Rough figures, taken from calculations and perturbed at random

- monoclinic HfO2, interstitial N (N(i)) diffusion, triply positive: approximate r2SCAN migration barrier in the (1 0 0) plane 1.98 eV
- quartz (SiO2) (space group P3221), B-Ge pair (B(Si)–Ge(Si)): approximate HSE06 association energy for B(Si)^× + Ge(Si)^× -> (B(Si)-Ge(Si))^× (> 0 is attractive) -0.01 eV
- β-Ga2O3 (space group C2/m), C on O's site next to Si on Ga's site: approximate HSE06 (0/-1) charge transition level above the VBM 3.6 eV
- bixbyite In2O3 (space group Ia-3), Mo-Sn pair (Mo(In)–Sn(In)): approximate HSE06 association energy for Fermi level at the conduction band minimum (> 0 is attractive) -0.18 eV
- diamond-cubic Ge (space group Fd-3m), B on Ge's site next to P on Ge's site: approximate HSE06 association energy for B(Ge)′ + P(Ge)^• -> (B(Ge)-P(Ge))^× (> 0 is attractive) 0.7 eV
- wurtzite AlN, vacancy-mediated Be diffusion on the Al sublattice, net charge -4: approximate HSE06 (remark: The guest and the vacancy have formal charges of one sign, so they may repel, and be kept together only by the definition) migration barrier in the (0 0 1) plane 1.97 eV
- Si-I, Al-Zn pair (Al(Si)–Zn(Si)): approximate HSE06 association energy for Al(Si)′ + Zn(Si)^× -> (Al(Si)-Zn(Si))′ (> 0 is attractive) 0.87 eV
- hexagonal BN, Si-Si pair (Si(B)–Si(B)): approximate HSE06 (remark: Si_B–Si_B(-2) has rearranged away from the named sites) (0/-2) charge transition level above the VBM 5.08 eV
- indium gallium zinc oxide InGaZnO4 (space group P2/m), O vacancy defect, chemically ordered alloy: approximate HSE06 (+2/0) charge transition level above the VBM 2.45 eV
- ordered Hf0.5Zr0.5O2 (space group Pc), Ga-La pair (Ga(Hf)–La(Zr)), chemically ordered alloy: approximate HSE06 (remark: the host may rearrange around Ga_Hf–La_Zr(0)) (0/-2) charge transition level above the VBM 1.42 eV
- sinoite (Si2N2O), vacancy-vacancy pair (v(O)–v(Si)): approximate HSE06 (remark: the host may rearrange around v_O–v_Si(+2); a lower state of v_O–v_Si(+2) may be missing; v_Si can rearrange into a lower defect) association energy for v(O)^•• + v(Si)^× -> (v(O)-v(Si))^•• (> 0 is attractive) 3.88 eV
- 4H-SiC (space group P63mc), Mg on Si's site next to Sc on Si's site: approximate HSE06 association energy for Mg(Si)′′ + Sc(Si)′ -> (Mg(Si)-Sc(Si))′′′ (> 0 is attractive) -0.37 eV
- zircon-type HfSiO4, vacancy-mediated S diffusion on the O sublattice, doubly positive: approximate HSE06 barrier to long-range migration in three dimensions 2.31 eV
- diamond (C), P-vacancy pair (P(C)–v(C)): approximate HSE06 association energy for P(C)^• + v(C)^× -> (P(C)-v(C))^• (> 0 is attractive) 4.08 eV
- β-Si3N4 (space group P63/m), Ge-vacancy pair (Ge(Si)–v(N)): approximate HSE06 (+3/+1) charge transition level below the CBM 5.84 eV
- ZrSiO4 (space group I41/amd), F on O's site next to N on O's site: approximate HSE06 (remark: F_O–N_O(+5) may not be converged; the host may rearrange around F_O–N_O(+5); the host may rearrange around N_O(+4)) association energy for F(O)^• + N(O)^•••• -> (F(O)-N(O))^••••• (> 0 is attractive) -0.52 eV